formula & symmetry & system & method & remark & result \\
\hline
ZnInHfN3 & P3m1 & neutral nitrogen-site vacancy (V_N), at the N-rich extreme & ML-r²SCAN & - & formation energy E_f 1.41 eV \\
strontium bromapatite (Sr5(PO4)3Br) & - & - & ML-r²SCAN & - & static dielectric constant 9.5 \\
BeS(110) on top of ZnSe(110) & - & - & ML-r2SCAN+rVV10 & this method failed a lab check & work per unit area to separate the interface into two free surfaces 0.28 J m-2 \\
HoNi2As2 & I4/mmm & (1 0 3)-oriented surface & ML-r²SCAN & - & specific surface energy 0.70 J m-2 \\
Pd3AgAuCu4Mn & P4mm & - & ML-r2SCAN+rVV10 & - & K0 162 GPa \\
amorphous Sn0.13Se0.67S0.2 & - & - & ML-r²SCAN & a learned potential made the glass & εs 8.9 \\
MgAg5BiS5 & P31m & (10-10) surface & ML-r2SCAN+rVV10 & - & specific surface energy 0.48 J m-2 \\
TiVSnC & P-3m1 & - & ML-r2SCAN+rVV10 & - & K0 154 GPa \\
ZrS3(001)/Cu3VSe4(100) interface & - & - & ML-r2SCAN+rVV10 with HSE06 band edges & - & valence band lineup (film measured from the substrate) -1.36 eV \\
Al0.4375Ga0.5625N/Cd0.1875Zn0.8125O on GaN(0001) & - & - & ML-HSE06 + SOC & this method failed a lab check & conduction band lineup (second layer measured from the first layer) -1.32 eV \\
Bi4MgS7 & P-3m1 & - & ML-HSE06 & - & predicted bandgap energy 1.47 eV \\
NiGe4 & P4/mmm & - & ML-r²SCAN & - & ρ(300 K) 14.9 μΩ cm \\
Y3GaCu2 & P63/mmc & (10-10) surface & ML-r2SCAN+rVV10 & - & work function 3.13 eV \\
Cd9In14GeO32 & R3m & - & ML-r²SCAN & - & predicted bandgap energy 1.23 eV \\
La3In contact on Ge(110) & - & - & ML-r²SCAN & - & interfacial energy σ -1.95 J m-2 \\
Ra6YAc(FeO3)6 & R-3 & - & ML-PBE0 & - & predicted bandgap energy 4.85 eV \\